compound & method & mass density [g cm⁻³] \\
\hline
amorphous Si20Ge17S63 & an ML model of a learned potential & 2.11 \\
amorphous Sb25Si10As51Te14 & an ML model of a learned potential & 5.15 \\
amorphous Ge18Te33Se49 (at.%) & an ML model of a learned potential & 4.61 \\
amorphous Ge33Si13Se52S2 (at.%) & an ML model of a learned potential & 4.09 \\